Estimates, from a fitted model

# ML-estimated band gap [eV]; ML-estimated thermal conductivity κ [W/(m K)]
Ag₂S₄GeZn | 2.54, 0.74
SbSc₄Se₈ | 1.07, 1.22
BiCuOS₀.₄Se₀.₆ | 0.90, 0.83
potassium zirconium copper sulfide K₂ZrCu₂S₄ | 1.94, 1.13
Ga₂SiAg₂S₆ | 3.07, 0.63
NiTe₀.₀₄S₀.₉₆ | 0.23, 10.0
PrCuGeSe₄ | 1.60, 0.86
Si₀.₀₂₆Ge₀.₀₁₉₃N₀.₉₄₆₇Sn₀.₀₀₈ | 5.07, 2.16
cadmium mercury beryllium telluride Cd₃.₈₈Hg₀.₁₂BeTe₅ | 1.73, 1.37
silver copper aluminum sulfide AgCuAl₂S₄ | 3.31, 1.32
EuIn₂Si₀.₇Ge₃.₃Ir₄ | 0.24, 2.65
NaAl3WS2Se5 | 2.26, 1.44
Ba₃S₄AsCl | 2.90, 0.86
GaTeBr | 2.44, 1.74
trigonal sodium thallium selenide Na₀.₈Tl₁.₂Se [P3̄m1] | 1.15, 0.58
EuSe₀.₁Te₀.₉ | 2.00, 1.87